Estimates, from a fitted model

Columns: ML-estimated volume per atom [Å³]; ML-estimated bulk modulus [GPa]; ML-estimated characteristic Debye temperature [K]; ML-estimated melting point T_m [K]; ML-estimated Young's modulus [GPa]
C8H7MnO2Cr, 11.15 22.2 330 659 29.0
NiBaLa2O5 [#71], 15.15 111 330 2175 143
VClOF8, 14.16 10.4 200 248 15.8
Cr3Sb2MoBr4O7, 18.54 37.9 250 1129 60
O5Nb3Se, 13.48 159 420 1861 178
Li2TeMoSe6, 24.4 22.7 190 801 32.1
Er2Mn3As4S12, 21.5 40.3 250 1059 52
Na2PdCl6 [Pnma], 23.8 18.1 190 589 19.1
ReH8Br6O2, 17.14 11.2 160 414 14.7
Li6FeSeO3Cl2, 14.10 45.9 390 1065 63
AgVCs2Se4, 33.6 16.8 130 995 18.7
Nb4Cd3Li2O14, 12.09 123 400 1507 128
GeC4N4H10, 10.42 9.5 290 366 16.1
Sr3Dy2As4S16, 24.2 35.6 250 1098 44.8
CaTlC3S6, 21.8 19.6 200 728 25.6
MgBi2Te4, 31.8 36.5 180 958 50.0
YbAgCO3F2, 12.19 79 310 1166 81
SmInZn2, 21.0 69 280 1237 102
Ti2AsC, 13.46 177 570 2364 268
Cr0.15Zr0.85N0.73, 12.93 214 510 2719 312
Y4Si2Se3O7, 15.23 113 390 1887 140
PbHf3N, 17.96 144 230 2112 174
LiPbSeClO5, 15.41 41.6 250 843 46.7
Cs2SCl6, 29.6 13.3 150 765 17.8
HgCdC4N4O4, 14.76 24.1 210 615 27.2
LaHO2 [Pmn21], 12.95 78 340 1555 92
W2AgRb3O8, 17.90 37.2 200 1053 36.1
Ce0.9Pr0.1CuAl3, 19.20 86 380 1420 134
FeN12O5, 15.20 14.8 250 358 19.8
Ag5YS4, 20.3 63 200 1309 53
C5H9Cl4Zn2NO2, 13.37 12.8 230 454 15.9
FeMgBaF7, 13.32 57 370 1119 79